Estimated by a model fitted to DFT

Task: estimate the surrogate HSE06 result for a complex of a substitutional Ga atom and a vanadium interstitial in diamond cubic Si [Fd-3m].
Answer: binding energy (positive if they attract) (Ga_Si(-1) + vanadium_i(+2) → Ga_Si–vanadium_i(+1)) 1.1 eV

Q: What does ML-estimated HSE06 give for a nearest-neighbor Hf_{Al}–Ti_{Al} pair in B3 AlAs (remark: shallow levels aren't counted)?
A: The transition level below conduction band (+1/0) is 0.54 eV.

Q: What does ML-predicted r²SCAN give for Ta migration by the vacancy mechanism in SiC [F-43m] (3C, on Si's site, paired with a vacancy of Si, charge +1)?
A: The migration barrier is 5.75 eV.

Q: What does ML-HSE06 give for Y on Zr's site next to interstitial Cu in monoclinic ZrO2 [P21/c] (remark: shallow levels aren't counted)?
A: The transition level above valence band (+1/0) is 2.59 eV.

Task: estimate the ML-predicted HSE06 result for Te on O's site next to interstitial Hf in monoclinic HfO2 [P21/c] (remark: shallow levels aren't counted).
Answer: transition level above valence band (+1/0) 4.67 eV

Q: What does estimated HSE06 give for a nearest-neighbor Be_{Ga}–Cu_{i} pair in wurtzite GaN (remark: shallow levels aren't counted)?
A: The transition level above valence band (+1/0) is 1.34 eV.

Q: What does surrogate HSE06 give for a nearest-neighbor Cl_{As}–W_{Ga} pair in zinc-blende GaAs?
A: The binding energy (positive if they attract) (Cl_As(+1) + W_Ga(0) → Cl_As–W_Ga(+1)) is 1.23 eV.

Q: What does ML-predicted HSE06 give for a nearest-neighbor Sc_{Ga}–Zn_{Ga} pair in monoclinic Ga2O3 (remark: shallow levels aren't counted)?
A: The transition level above valence band (0/-1) is 0.98 eV.